We used a machine-learned model to estimate what the named method would give for every value below; these are not calculations or measurements. Some random noise has been added.

If you need the total binding energy (neutral cluster relative to all its separate neutral parts, positive if bound) for a vacant site bordered by one N and one S in substitutional positions in silicon, estimated HSE06 gives 5.4 eV.
Within estimated r2SCAN, the relaxed work of separation (impurity left on the energetically preferred surface) for TiSi2(010) (C49 structure) coated with Bi(0001), with 5.3 C atoms per square nanometre at the boundary (remark: not checked against measurements) comes to about 0.4 J/m2.
For Ga substituting for Ge directly beside substitutional Na on the Si site in SiGe, ordered as zinc blende (the real alloy is random), we find the estimated HSE06 neutral complex binding energy to be 0.71 eV.
The binding energy (neutral pair relative to its separate neutral parts, positive if bound) for the nearest-neighbour configuration of an interstitial Hf atom and the Cu-on-Ge substitution in SiGe, ordered as zinc blende (the real alloy is random), according to estimated HSE06, is 2.66 eV.
